{"formula": "trigonal BiRuF₆ (bismuth ruthenium fluoride)", "sg": "P321", "xc": "ML-r2SCAN", "effective hole mass [m0]": 20.6}
{"formula": "tetragonal BaGeF₆", "sg": "P4/mmm", "xc": "ML-r2SCAN", "effective hole mass [m0]": 4.1}